Ir$_5$Al$_4$As in Pmmm, no. 47 / ML-DFT-r2SCAN / shear modulus: 100 GPa
Be$_5$P$_2$N$_4$ (11$\bar{2}$0) surface in P3m1, no. 156, from the bulk band edges / ML-DFT-r2SCAN / ionization potential: 4.77 eV
Ti$_3$Pd$_5$/6H-SiC(0001) metal-semiconductor junction / ML-r2SCAN with HSE06 band edges (remark: this method failed a lab check) / electron barrier: 1.18 eV
AlCu$_2$Ni$_5$ in P$\bar{3}$m1, no. 164 / ML-DFT-PBEsol / resistivity at 300 K: 6.5 μΩ cm
two-layer BaI$_2$ / ML-r2SCAN+rVV10 (remark: this method failed a lab check) / work of separation: 0.228 J/m²
amorphous As92Al8 oxide / ML-DFT-HSE06 (remark: a learned potential made the glass) / predicted gap with tail states: 4.42 eV
Ce$_2$GaSb$_4$ (110) surface in P$\bar{4}$m2, no. 115 / ML-DFT-r2SCAN / surface energy: 0.71 J/m2
Ni$_9$GeO$_{19}$ (01$\bar{1}$5) surface in R$\bar{3}$m, no. 166, from the bulk band edges / ML-DFT-HSE06 / ionization potential: 7.91 eV